{"compound": "ML MoSSe (Se side down) contacted by Cu3Au(111)", "method": "ML-r2SCAN+rVV10", "Wad (unrelaxed) [J/m²]": 0.7}
{"compound": "monolayer BiOI on W(111)", "method": "ML-r2SCAN+rVV10", "Wad (unrelaxed) [J/m²]": 0.9}